ML estimates

cubic Cd3 Sn1 [Pm3̄m] was studied in ML-DFT-r2SCAN, where its interband ε2 (1.5 eV) equals 26.